Estimates, from a fitted model

Each compound, then its ML-estimated band gap [electron volts]
Ca2AgAsS4 is 2.37
Sr6CuP4O17 is 3.27
Na12Ge3Mn2S8Se3 is 2.34
K2Eu3Cd2Ge2Se10 is 2.07
Pb0.92Sn0.08S is 0.47
KInW2O6 is 1.13
KAs4Ag11O16 is 2.10
VGeP2O9 is 3.01